ML estimates for real and hypothetical materials (not first-principles results).

H5C2N3O3 (Pbca) by ML-r²SCAN -> lattice contribution to the thermal conductivity at 300 K (directional average, single isotope per element, r2SCAN + BTE) 1.7 W/m-K
monoclinic H3 I1 N1 Na1 (P2<sub>1</sub>/m), (12-1) face by ML-r2SCAN+rVV10 -> VBM depth below vacuum 5.8 eV
hexagonal Co1 F1 Te4 (P6<sub>3</sub>/mmc) by ML-r²SCAN -> electrical resistivity at 300 K 85 μΩ cm
Zr<sub>13.2</sub>Zn<sub>11.3</sub>Sn<sub>10.2</sub>Ga<sub>3</sub>O<sub>62.4</sub> glass by ML-r2SCAN+rVV10 (remark: a learned potential made the glass) -> formation energy per atom -2.5 eV/atom
Hf–Al–Si–O–N glass (18.7 at.% Hf, 10.1 at.% Al, 8.6 at.% Si, 48.2 at.% O and 14.4 at.% N) by ML-r2SCAN+rVV10 (remark: a learned potential made the glass) -> elastic modulus (E) 147 GPa
cubic Au7 Fe1 (Fm-3m) by ML-r²SCAN -> bulk modulus B 152 GPa
rhombohedral Al2 Ni8 Si1 Ti3 Zr2 (R-3m), (0001) face by ML-r²SCAN -> surface energy 1.9 J m⁻²
tetragonal Al2 La2 O7 Sr1 (I4/mmm) by ML-r²SCAN (remark: without LO-TO splitting) -> highest Γ-point phonon frequency 705 cm⁻¹